Estimates, from a fitted model

Each compound, then its ML-estimated direct band gap [eV]
Cd0.89Ca0.11O is 2.3
Sn0.94In0.06S is 1.3
Ba3MgS2O9 is 6.7
CuLaSe2O8 is 3.4
P2S2O11 is 8.0
Cd0.42Zn0.58O is 2.4
ZnFe0.6Ga1.4O4 is 3.1
BaErCuSe3 is 2.2
Ba0.88Sr0.12TiO3 [Pm-3m] is 3.5
Na2CdSnSe4 is 2.4
B2P6WO21 is 4.1
BiP2N3SeCl10 is 3.3
Gd2HgS4 is 1.8
GaBa6O10 is 3.1
Sn0.97In0.03S is 1.3
Ba0.76Nb0.24WO4 is 4.0
CdS0.8Te0.2 is 1.9
RbMgI3 is 4.4
Fe1.8V0.2O3 is 2.0
Tb2Se3 is 1.3
Se2MoCl2 is 1.9
SnH10C6Cl2N2 is 4.6
Rb2Cd3Si2S8 is 3.8
Ag3NbS3.42Se0.58 is 2.7
Nb5O6 [P63/mcm] is 0.25
BaBe2P2 is 1.3
Sr(GeP)3 is 1.4
EuS3 [P-421m] is 1.4
BaHoAgSe3 is 2.3
K2Be3Ge2Se8 is 2.7
Hf2ZrB2N6 is 2.8
Ca4As2Te is 2.1